Surrogate-model predictions

monoclinic HfO₂, Cuᵢ-Ta_Hf | ML-HSE06 | pairing energy for Ta_Hf× + Cuᵢ× -> (Ta_Hf-Cuᵢ)× (positive if bound) 0.66 eV